Estimates for ideal, clean interfaces

film of TmMg(110) [Pm-3m] on ZrMo2(110) [Fd-3m] by ML-predicted r2SCAN+rVV10 → interfacial work of separation 3.37 J/m^2
CuZn(110)/B2O3(01−11) (trigonal boria type) interface by ML-predicted r2SCAN+rVV10 (remark: this method failed a lab check: a work of adhesion's change between two substrates) → interfacial work of separation 0.28 J/m^2